Estimates, from a fitted model

Columns: ML-estimated band gap energy [electronvolts]; ML-estimated formation enthalpy [eV atom⁻¹]; ML-estimated volume per atom [Å³]
Ag12GaBa3BO12 | 2.0 -1.17 16.28
YGa3Al3.97Cr0.03O12 | 6.0 -3.08 9.61
Ba0.2Sr0.8HgSiSe4 | 2.6 -1.01 27.4
PAg2I3O11 | 3.2 -0.69 14.66
InSb0.35As0.65 | 0.14 -0.23 30.1
HgSc2Se4 | 1.0 -1.41 24.9
MoScN3 | 1.5 -0.96 12.47
FeTm2EuAsO4 | 0.78 -2.87 14.93
NaAs3Ni2O10 | 3.7 -1.53 12.18
I41/amd Ti0.85Ho0.15SiO4 | 3.9 -3.23 10.79
HgCs2Ge3S8 | 2.9 -0.75 28.0
SnV4O11 | 1.6 -2.28 14.34
Ba3B0.49Sb1.51S6 | 2.3 -1.51 27.9
IrCl0.1Br2.9 | 1.8 -0.43 26.1
GaBa2SbO6 | 3.0 -2.55 13.11
Os2GaO5Br | 1.0 -1.23 13.85
P21/c Eu3Hf2O9 | 3.4 -3.65 13.15
MgCr1.92Ir0.08S4 | 1.7 -1.11 18.68
GaAlS3 | 3.4 -1.20 21.5
Zn0.04Ni2.96O4 | 1.6 -1.14 9.55
Cmcm CuGdSe3Br | 1.2 -1.13 25.1
Sn2.88Pd0.12N4 | 1.7 0.02 13.05
Fe3KS2O11 | 2.3 -1.75 12.79
GeNaO4Tm | 5.2 -2.79 13.55
Cu0.42Ge0.16Bi1.84Se3 | 0.66 -0.32 26.9
Ca2Sb6O11 | 3.3 -1.91 17.18
NaCuIn2O4 | 2.4 -1.65 12.91
Ho2Se3 | 2.0 -2.10 27.1
Cu0.88Fe0.12O | 1.8 -0.88 10.96
Fe5TlSe8 | 0.54 -0.38 21.0
TbIn2.99Al0.01S6 | 1.2 -1.15 21.9
Cu3TeS3Br | 1.6 -0.29 21.1